Surrogate-model predictions

Task: estimate the estimated r²SCAN+rVV10 result for the tetragonal TiAl₃(001)/rhombohedral RbLaS₂(101̄4) interface (remark: this method failed a lab check: work of separation).
Answer: work of separation (WoS) 0.84 J/m²

Q: What does estimated r²SCAN+rVV10 give for the trigonal Si₃N₄(101̄0)/cubic SiGe(110) interface?
A: The work of separation (WoS) is 2.38 J/m².

Task: estimate the estimated r²SCAN+rVV10 result for the monoclinic Pt₃Si(101̄)/bixbyite-type Pr₂O₃(110) interface (remark: this method failed a lab check: work of separation).
Answer: work of separation (WoS) 1.97 J/m²